Values estimated by a neural network (not first-principles results).

AsPd2Au3 in P6/mmm, (11-21) surface
functional: ML-r2SCAN meta-GGA
work function: 5.0 eV

ordered Hf0.25Zr0.75C in Cmmm
functional: ML-r2SCAN meta-GGA
bulk modulus: 235 GPa